Calculated results with some random noise added

formula, space group, case, functional, remark, result
m-ZrO2, -, single O vacancy with Hf occupying one Zr site as its nearest neighbour, approximate HSE06, -, pair binding energy (Hf_Zr(0) + v_O(-1) → Hf_Zr–v_O(-1)) -0.05 eV
SiC, F-43m, "diffusing Fe interstitials [0], 3C, unpaired electrons: 2", approximate HSE06, -, migration barrier (in all three dimensions) 2.48 eV
monoclinic HfO2, P21/c, substitutional tantalum on the hafnium sublattice beside nitrogen replacing an oxygen atom, approximate HSE06, -, "energy lowering upon pairing, N_O(-1) + Ta_Hf(-1) → N_O–Ta_Hf(-2) -0.39 eV"
wurtzite GaN, -, Ca on Ga's site next to Li on Ga's site, approximate HSE06, -, energy of the -2/-3 transition above the valence band top 2.41 eV
α-Al2O3, -, interstitial H next to interstitial H, approximate HSE06, -, 0/-2 ionization level above the VBM 6.79 eV
silicon, -, tin on the silicon site beside nitrogen replacing a silicon atom, approximate HSE06, -, transition level above valence band (+1/0) 0.98 eV
bixbyite Sc2O3, -, nearest-neighbor pair of a H_i interstitial and a nitrogen atom occupying an oxygen site, approximate HSE06, N_O–H_i(+5) may not be converged, binding energy of the +5 complex -0.14 eV
Si2N2O, Cmc21, "interstitial manganese diffusion, orthorhombic, charge +2, unpaired electrons: 5", approximate r2SCAN, -, migration barrier (along [0 0 1]) 0.72 eV
HfZrO4, Pc, "Ta in place of one Hf atom beside a C atom occupying an O site, an ordered alloy", approximate HSE06, -, thermodynamic charge transition level (-1/-3) from the valence band 4.96 eV
zircon-type HfSiO4, -, La_Hf-Si_Hf complex, approximate HSE06, the host may rearrange around La_Hf–Si_Hf(+1), location of ε(+1/0) above the valence band edge 0.58 eV
wurtzite AlN, -, complex of Hf at a site normally held by Al and the Zn_Al substitutional defect at nearest-neighbour separation, approximate HSE06, -, binding energy (positive if they attract) (between neutral defects) 4.74 eV
molybdenite (MoS2), P63/mmc, nearest-neighbour pair of Se substituting for S and Ta at a site normally held by Mo, approximate HSE06, -, binding energy (positive if they attract) (between neutral defects) 0.08 eV